Crystal; Space group; System; Functional; Remark; Result
GaAcN2; Pna2_1, No. 33; N self-interstitial; ML-r²SCAN with HSE06 band edges; further charges may be stable; charge-state transition level (1+/0) referenced to the VBM 0.90 eV
Zn4O(TaO4)2; P2_1/c, No. 14; W dopant on a Ta site; ML-DD-RSH-CAM; further charges may be stable; charge-state transition level (1+/0) referenced to the VBM 4.20 eV
amorphous Si39Rh33Sr28 oxide; -; -; an ML model of a learned potential; -; specific mass 3.68 g/cm3
crystalline tungsten/amorphous zirconia interface; -; -; ML-r2SCAN meta-GGA; "a learned potential made the glass; this method failed a lab check"; effective workfunction Φ_eff 3.97 eV
PdCr2; Fd-3m, No. 227; -; ML-r2SCAN meta-GGA; -; electrical resistivity at 300 K 57 μΩ-cm
amorphous Si71Al29 oxynitride with 7% N; -; -; ML-HSE06 hybrid DFT; a learned potential made the glass; predicted gap with tail states 5.27 eV
distrontium germanide; Pnma, No. 62; interstitial Cu atom, defect formation energy minimized over growth conditions; ML-r²SCAN with HSE06 band edges; further charges may be stable; formation energy with the Fermi level at midgap 0.98 eV
Ba4Ge10O23Br2; P2_12_12, No. 18; -; ML-HSE06 hybrid DFT; -; predicted bandgap energy 4.35 eV
PtSi3As2; P1; S on As's site; ML-r²SCAN with HSE06 band edges; further charges may be stable; charge-state transition level (1+/0) referenced to the VBM 0.74 eV
CsTlPb2Br6; R3; -; ML-r²SCAN+rVV10; -; effective hole mass 0.47 m₀
LiKV2O4F4; Imm2; -; ML-r2SCAN meta-GGA; without LO-TO splitting; highest-frequency Γ mode without LO–TO splitting 1008 cm⁻¹
Ti3Os5Sn2 (10-11); R-3m, No. 166; -; ML-r2SCAN meta-GGA; -; surface energy per unit area 2.70 J/m^2
Sc12Ge2As5Se4S; Cmc2_1, No. 36; -; ML-r2SCAN meta-GGA; -; heat of formation -1.62 eV per atom
GeO2-MgO glass (molar ratio 85:15); -; -; ML-r²SCAN+rVV10; a learned potential made the glass; Young's modulus 58 GPa
6H-SiC(000-1) covered by Rh2Sn; -; -; ML-r2SCAN meta-GGA; -; interfacial energy σ 0.70 J/m^2
TiNb4S4 (130); Imm2, No. 44; -; ML-r2SCAN meta-GGA; -; ΔE_ads(CO) at the r²SCAN level -2.71 eV
BaNd4Os5Zn15; I4, No. 79; neutral vacant Nd site, neodymium chemical potential at its upper limit; ML-r2SCAN meta-GGA; -; E_form 3.42 eV
YGaAl (11-20); P6_3/mmc, No. 194; -; ML-r2SCAN meta-GGA; -; surface energy per unit area 1.31 J/m^2
SiO2/HfO2 (amorphous, oxide dipole layer with Ta/Ba = 75/25); -; -; ML-r2SCAN meta-GGA; "a learned potential made the glass; this method failed a lab check; the HfO2 is largely crystalline"; shift in threshold voltage -0.550 V
Cs2AuTi2 (0001); P3m1, No. 156; -; ML-RPBE; -; energy of hydrogen adsorption with the revised Perdew–Burke–Ernzerhof (RPBE) functional -0.17 eV
zirconium nitride (100)–gallium telluride monolayer interface; -; -; ML-r²SCAN+rVV10; -; unrelaxed work of adhesion 1.00 J/m^2
indium; I4/mmm, No. 139; isolated Zr solute atom; ML-r2SCAN meta-GGA; -; enthalpy of dissolution of the solute from its elemental form -0.50 eV
B-type pentoxide-type tantalum pentoxide (111)–rhodium(111) interface; -; -; ML-r²SCAN+rVV10 with HSE06 band edges; -; n-SBH 1.47 eV
SnMo2O8 (0001); P-3m1, No. 164; from the bulk band edges; ML-HSE06 hybrid DFT; -; valence band maximum below the vacuum level 10.11 eV